Output of a DFT surrogate for real and hypothetical materials (not simulated directly):

rhombohedral Ag2TeO2 (R3)
functional: ML-r2SCAN+U
effective mass of a hole (m*_h): 1.35 m_e

rhombohedral ordered Ba0.5Ca0.5O (R32)
functional: ML-r2SCAN meta-GGA
effective mass of a hole (m*_h): 2.28 m_e